Predictions of a model fitted to DFT for known or invented materials:

Hf2Nb5 [I4/mmm] / ML-r2SCAN / shear modulus 31 GPa
Ta2SnC [P63/mmc], (0001) surface / ML-RPBE / adsorption energy of O by RPBE -2.4 eV
Zr6U9In4NiC17 [C2/c] / ML-r2SCAN / phonon-limited resistivity at 300 K 114 μΩ cm
Rb3Cu7MoO8 [Fd-3m] / ML-r2SCAN / hole mass 5 m_e